P6/mmm TaB2(0001) on Fm-3m Cu(110), fit 3 by ML-r²SCAN+rVV10 (remark: this method failed a lab check) => work of separation 4.2 J/m²
S41Sb36Ge12Se11 glass by ML-r²SCAN+rVV10 (remark: a learned potential made the glass) => density 4.3 g/cm³
MgSc2S4 (Pmn21), (120) surface by ML-r2SCAN => ionization potential 6.3 eV
K2TlGeSe4 (#10) by ML-HSE06 => predicted band gap 0.0 eV